| compound | symmetry | case | functional | remark | result |
|---|---|---|---|---|---|
| interface between Sr5Ge3 and O-terminated diamond(001) | - | - | ML-r²SCAN with HSE06 band edges | this method failed a lab check | Schottky barrier to the conduction band 3.62 eV |
| CaSn2S5 | Pmmn | - | ML-HSE | - | predicted bandgap energy 2.13 eV |
| crystalline Ta3MoN4 on top of amorphous HfSiO4, with 4.5 interfacial O atoms per nm² | - | - | ML-r²SCAN | a learned potential made the glass | W_sep (unrelaxed) 2.86 J/m^2 |
| a-Ni0.47Pt0.26P0.27 | - | - | ML-r²SCAN | a learned potential made the glass; the modulus is about 15% above a fully relaxed glass's | Young's modulus 107 GPa |
| amorphous Fe45Co29B22C4 | - | - | ML-r²SCAN | a learned potential made the glass | mass density ρm 7.59 g/cc |
| Ba3Ta2O8 (10-11) | R-3m, #166 | - | ML-r²SCAN | - | IP 4.79 eV |
| monolayer α-In2Se3 (tetrahedral In down) on Pb(111) | - | - | ML-r²SCAN+rVV10 with HSE06 band edges | this method failed a lab check | Schottky barrier to the conduction band 0.12 eV |
| non-crystalline La0.55Ti0.45O1.725 | - | - | ML-r²SCAN | a learned potential made the glass | static dielectric constant 24.2 |
| HgReCl6 (10-11) | R3, #146 | from the bulk band edges | ML-r²SCAN+rVV10 | - | IP 6.90 eV |
| Zr2Mo3Co | P6_3/mmc, #194 | - | ML-r²SCAN | - | plasma energy 3.35 eV |
| RuAl(110) on PbF2(111) (fluorite structure) | - | - | ML-r²SCAN+rVV10 | this method failed a lab check | interface separation energy 0.87 J/m^2 |
| Sc2Ga3HO6F | P-1 | - | ML-r²SCAN | - | formation energy per atom -2.60 eV/atom |
| non-crystalline bismuth titanium magnesium oxynitride (Ti/(Bi+Ti+Mg) = 0.13, Mg/(Bi+Ti+Mg) = 0.08, N/(N+O) = 0.36) | - | - | ML-r²SCAN with HSE06's shift | a learned potential made the glass; this method failed a lab check | predicted Tauc optical gap 2.41 eV |
| largely disordered Ni3Zr on amorphous Al2O3 with 7 O/nm² between them | - | - | ML-r²SCAN | a learned potential made the glass | W_sep (unrelaxed) 2.99 J/m^2 |
| CuCd2InS4 | I-42m, #121 | (Cu_Cd + Cd_Cu) defect complex, charge: 0 | ML-r²SCAN | - | ΔE for site exchange of a nearby atom pair 0.22 eV |
| Hf9Zr2Sc2N16 | P1 | (110) surface | an ML model of the study of adsorption in HSE06+D4 (starting from r²SCAN's structures) | - | HSE06+D4 adsorption energy of oxygen -0.41 eV |
| TiMoN3 | Cm, #8 | - | ML-r²SCAN | - | formation energy per atom -0.96 eV/atom |
| non-crystalline Ti0.42Si0.37Al0.21O1.895 | - | - | ML-r²SCAN | a learned potential made the glass | E_form -2.99 eV/atom |
| La3SiIr3Ru | R3m, #160 | - | ML-r²SCAN+rVV10 | - | bulk modulus K 130 GPa |
| Tl(0001) on top of Al2O3(01−12) (corundum structure) | - | - | ML-r²SCAN+rVV10 with HSE06 band edges | - | Schottky barrier to the conduction band 3.73 eV |
| K3P(0001)/Nb3Sn(110) interface | - | - | ML-r²SCAN+rVV10 | this method failed a lab check | work of separation per unit area 1.49 J/m^2 |
| Li2Fe3Co3Ni4O14 | P222_1, #17 | V(O)^{0}, oxygen chemical potential at its upper limit | ML-r²SCANh | - | formation energy E_f 3.63 eV |
| HfSr on amorphous Al2O3 | - | - | ML-r²SCAN | a learned potential made the glass; this method failed a lab check | effective work function of the metal on the dielectric 3.27 eV |
| non-crystalline Si0.29Hf0.29Ta0.27Nb0.15O2.21 | - | - | ML-r²SCAN+rVV10 | a learned potential made the glass | E_form -3.14 eV/atom |